## NaSnAs3 (R-3m, rhombohedral)
ML-r2SCAN+rVV10 results
G-modulus: 19.2 GPa

## YCuGeSe3 (Cmcm)
ML-DFT-r2SCAN results
G-modulus: 24.2 GPa

## Ag3Ga2Si3P6 (I-43m, cubic)
ML-r2SCAN+rVV10 results
G-modulus: 43.5 GPa

## bismutocolumbite (BiNbO4)
ML-DFT-PBEsol results
G-modulus: 40.3 GPa